A machine-learned model estimated all of the following values to approximate the stated functional; they are not calculations or measurements. Some random noise has been added.

The entry for Be substituting for Ge at the interface between FeGe (FeSi type) and Ge(001) (remark: an idealized interface) records the ML-predicted r2SCAN interface segregation energy (lowest-energy interface site minus semiconductor bulk site) as about -0.58 eV.
This section concerns the nearest-neighbour configuration of Be substituting for Ge and substitutional B on the Ge site in germanium, whose complex binding energy (sum of the two neutral formation energies minus that of the neutral pair) in ML-predicted HSE06 is about -0.1 eV.
For a system consisting of the Pd(111)/ζ-Fe2N-type Mo2C(111) interface after the addition of 2.0 atoms/nm² of Mn (remark: not checked against measurements), the ML-predicted r2SCAN relaxed work of separation (impurity left on the energetically preferred surface) is about 3.5 J/m².
What does ML-predicted HSE06 give for the neutral binding energy (referenced to the two isolated neutral defects, positive if pairing is favoured) of Nb at a site normally held by Sn and the Nb-on-Sn substitution in adjacent positions in the SnO2 lattice? 0.2 eV.
With the ML-predicted HSE06 functional, the binding energy (neutral pair relative to its separate neutral parts, positive if bound) for a defect pair in 4H-SiC with a single Bi atom replacing C next to substitutional vanadium on the Si site works out to about 1.3 eV.
